According to ML-DD-r2SCANH with spin-orbit coupling, Hf4Zr16Br37S [P1] has a predicted energy gap of 1.2 eV.
At the ML-hybrid DFT (HSE06) level, AgBiOS [P6_3/m] shows a predicted energy gap of 1.8 eV.
At the ML-DFT (r2SCAN) level, calcium tin nitride (Ca9Sn3N2) [C2] shows a ħω_p of 1.6 eV.
At the ML-r2SCAN+rVV10 level, Al6Cd2As4S5 [R-3] (remark: without LO-TO splitting) shows a highest phonon wavenumber at q = 0 (without LO–TO splitting) of 485 cm-1.